Surrogate-model predictions

Calculations on F on N's site next to interstitial N in wurtzite GaN (P63mc) with estimated HSE06 yield a binding energy (attraction positive) for F_N(+2) + N_i(-1) → F_N–N_i(+1) of 3.03 eV.